Surrogate-model predictions for materials that may not exist (not calculations).

Y3InS6 [P3121] | ML-r2SCAN+rVV10 | hole effective mass: 1.53 m0